ML estimates for materials that may not exist (not calculations):

Within ML-r²SCAN+rVV10, non-crystalline B2O3–ZnO–CaO (36.1 mol% B2O3, 49 mol% ZnO, 15 mol% CaO) (remark: a learned potential made the glass) is found to have a Young's modulus of 65 GPa.

non-crystalline Al2O3–Ta2O5–HfO2–Lu2O3 (33.3 mol% Al2O3, 20.6 mol% Ta2O5, 41.3 mol% HfO2, 4.8 mol% Lu2O3) was studied in ML-r²SCAN+rVV10 (remark: a learned potential made the glass), where its Young's modulus equals 131 GPa.

Within ML-r²SCAN+rVV10, amorphous Zn20Sb11In69 (remark: a learned potential made the glass) is found to have a Young's modulus of 40.2 GPa.

Within ML-r²SCAN+rVV10, non-crystalline B2O3–Al2O3–La2O3 (42 mol% B2O3, 31 mol% Al2O3, 27 mol% La2O3) (remark: a learned potential made the glass) is found to have a Young's modulus of 76 GPa.

Within ML-r²SCAN+rVV10, non-crystalline Ta94H6 (at.%, 2.724 g/cm3) (remark: a learned potential made the glass) is found to have a Young's modulus of 189 GPa.

amorphous Si67Mg33 oxide was studied in ML-r²SCAN+rVV10 (remark: a learned potential made the glass), where its Young's modulus equals 80 GPa.

Within ML-r²SCAN+rVV10, amorphous Si63In37 oxynitride with 47% N (remark: a learned potential made the glass) is found to have a Young's modulus of 130 GPa.

Within ML-r²SCAN+rVV10, non-crystalline As13Te69S18 (at.%) (remark: a learned potential made the glass) is found to have a Young's modulus of 18.4 GPa.